# Learned estimates of DFT results for possibly hypothetical materials (not calculations)

We ran an ML model of the study of adsorption in HSE06+D4 (starting from r²SCAN+rVV10's structures) on the (021) surface of Y3SbSe6 (Cmc21) and found that its H adsorption energy (HSE06+D4) is 0.47 eV.

We ran ML-DFT (r2SCAN) on a (010) slab of ScNb2O3 (scandium niobium oxide) (Pnma) and found that its adsorption energy E_ads of F at the r2SCAN level is -2.53 eV.

We ran ML-RPBE on the (101) surface of PdCrNbO6 (Pmn21) and found that its RPBE-calculated hydrogen adsorption energy ΔE_H* is -1.49 eV.

When a (100) slab of Cu29Be3Ge4 (copper beryllium germanide) (C2/m) is calculated with ML-RPBE, the RPBE-calculated hydrogen adsorption energy ΔE_H* is -0.14 eV.

When Hg2OY (110) (Fm-3m) is calculated with ML-DFT (r2SCAN), the OH adsorption energy (r2SCAN) is -1.20 eV.

We ran ML-DFT (r2SCAN) on a (100) slab of HfN (hafnium nitride) (Fm-3m) and found that its adsorption energy E_ads of H at the r2SCAN level is -0.67 eV.

When the (111) surface of La2Pt3 (Cmce) is calculated with ML-DFT (r2SCAN), the adsorption energy E_ads of F at the r2SCAN level is -2.62 eV.

When the (10-1) surface of La8VSN4 (C2/m) is calculated with ML-RPBE, the CO adsorption energy using the revised PBE functional of Hammer, Hansen and Nørskov is -2.24 eV.

We ran an ML model of the study of adsorption in HSE06 (starting from r²SCAN+rVV10's structures) on La6Ni3Pd6Y2Zn16 (201) (P4/mbm) and found that its HSE06 ΔE_ads(S) is -2.64 eV.

When a (021) slab of Ti2Mn2N (titanium manganese nitride) (C2) is calculated with ML-DFT (r2SCAN), the OH adsorption energy (r2SCAN) is -2.42 eV.

When intermetallic Fe3Ga2 (105) (P4/mmm) is calculated with ML-RPBE, the RPBE-calculated hydrogen adsorption energy ΔE_H* is -0.55 eV.

When the (10-1) surface of ZnIn2Te3Se (P1) is calculated with an ML model of the study of adsorption in HSE06+D4 (starting from r²SCAN's structures), the F adsorption energy (HSE06+D4) is 0.30 eV.